{"compound": "(Be,Tm)Ox-inserted amorphous SiO2/HfO2 (inserted cations: 50% Be, 50% Tm)", "method": "ML-DFT (r2SCAN)", "remark": "a learned potential made the glass; this method failed a lab check; the HfO2 is largely crystalline", "threshold shift [V]": -0.133}
{"compound": "(Eu,U)Ox-inserted amorphous SiO2/HfO2 (inserted cations: 75% Eu, 25% U)", "method": "ML-DFT (r2SCAN)", "remark": "a learned potential made the glass; this method failed a lab check; the HfO2 is largely crystalline", "threshold shift [V]": -0.301}
{"compound": "(Ra,Lu)Ox-inserted amorphous SiO2/HfO2 (inserted cations: 75% Ra, 25% Lu)", "method": "ML-DFT (r2SCAN)", "remark": "a learned potential made the glass; this method failed a lab check; the HfO2 is largely crystalline", "threshold shift [V]": -0.906}
{"compound": "amorphous SiO2/HfO2 with an oxide layer of 75% V and 25% Nd", "method": "ML-DFT (r2SCAN)", "remark": "a learned potential made the glass; this method failed a lab check; the HfO2 is largely crystalline", "threshold shift [V]": -0.287}